1. SnGa$_8$S$_4$ (space group I4/m): ML-r2SCAN resistivity ρ at 300 K 59 μΩ cm
2. InPd$_3$Er$_2$ (space group P-3m1): ML-r2SCAN resistivity ρ at 300 K 36 μΩ cm
3. CeRb$_3$F$_7$ (space group Cm): ML-r²SCAN+U ΔE$_f$ -3.5 eV/atom
4. Ge$_3$SbO$_8$ (space group P-3m1): ML-r2SCAN K$_0$ 114 GPa
5. ZnCa$_3$O$_4$ (space group P-31m): ML-PBE0 high-frequency dielectric constant ε$_∞$ 3.6
6. ML BiOBr in contact with TiC(100): ML-r²SCAN+rVV10 unrelaxed work of separation W$_{sep}$ 0.3 J/m²
7. Y$_2$Ge$_3$N$_4$ (space group I4mm): ML-r2SCAN modulus of rigidity 66 GPa
8. PtAgO$_2$ (space group P2/m), interstitial H (H$_{\mathrm{i}}$): ML-HSE06 (remark: further charges may be stable) transition level ε(−/0) measured from the VBM 1.7 eV
9. ScSbSe3 (space group P21/m), F on Se's site: ML-r²SCAN+rVV10 with HSE06 band edges (remark: further charges may be stable) transition level ε(0/+) measured from the VBM 0.6 eV
10. AlGaAs (Al fraction 0.8125)/SiGe (Ge fraction 0.4375) interface, strained to Si$_{0.75}$Ge$_{0.25}$ (110): ML-HSE06+SOC (remark: this method failed a lab check) valence band offset E$_v$(Al$_{0.8125}$Ga$_{0.1875}$As) − E$_v$(Si$_{0.5625}$Ge$_{0.4375}$) -0.5 eV
11. Pr$_2$Rb$_2$TeSe$_2$O$_4$ (space group C2), vacancy-mediated O self-diffusion, ion charge: -2, path: the easiest: ML-r²SCAN+rVV10 on a learned potential's paths migration energy 0.6 eV
12. Cd$_2$Ta$_2$BaSeS$_7$ (space group C2/m), (31-2) face, from the bulk band edges: ML-HSE06 ionisation energy 6.4 eV